ML estimates for possibly hypothetical materials:

Calculations on the 1L-GaSe/NiSi2(110) interface with ML-r²SCAN+rVV10 with HSE06 band edges (remark: this method failed a lab check) yield a Schottky barrier height for electrons of 1.31 eV.
With ML-r²SCAN with HSE06 band edges, we obtain for Te_Cd in monoclinic CdMn3Te4 [P21/c, no. 14] (remark: further charges may be stable) a trap level E_t − E_v (1+/0) of 0.41 eV.
With ML-HSE, we obtain for Fr2ZnSe2 [Ibam] a predicted E_g of 2.85 eV.
Calculations on the 1L-SnO/Pt(110) interface with ML-r²SCAN+rVV10 with HSE06 band edges (remark: this method failed a lab check) yield a Schottky barrier height for electrons of 2.16 eV.